Throughout this document, values are a machine-learned model's estimates of what the named functional would produce, not calculations or measurements. Some random noise has been added.

For the Al3Sc(111)/HfC(001) stack with an amount of H equivalent to 3/4 ML between the layers (remark: this method has passed no lab check, and failed one on pairs that react), the work of adhesion (energy per area to part the interface into relaxed surfaces, leaving the impurity where the energy is lower) expected from surrogate r2SCAN+rVV10 is about 1.70 J/m^2.
Surrogate r2SCAN meta-GGA puts the relaxed adhesion energy (work per area to split the interface, minimized over which surface keeps the impurity) for an interface holding H at 5.9 atoms per nm² between Ta(110) and Sc2O3(110) (remark: not checked against measurements) at 1.03 J/m^2.
Here the relaxed film-substrate work of separation for a film of Mg(0001) on B-terminated ScB2(11-21) with an amount of Zr equivalent to 0.29 ML at the interface (remark: not checked against measurements) is given by surrogate r2SCAN meta-GGA as 1.6 J/m^2.
Modelling a film of Pb(111) on Ta-terminated Ta2AlC(0001) with 10.9 Cl atoms per square nanometre at the interface (remark: not checked against measurements) with surrogate r2SCAN meta-GGA, one finds that the interfacial work of separation is 0.2 J/m^2.
What does surrogate r2SCAN+rVV10 give for the work of separation after relaxation of YF3(010) covered first with 3.6 atoms/nm² of F and then with Nb(110) (remark: this method failed a lab check: a work of adhesion's change between two substrates)? about 0.7 J/m^2.
Using surrogate r2SCAN meta-GGA, we find that the interfacial work of separation for an overlayer of Au(001) on VC(001) with Mn at 10.6 atoms per nm² at the buried interface (remark: not checked against measurements) is about 2.6 J/m^2.
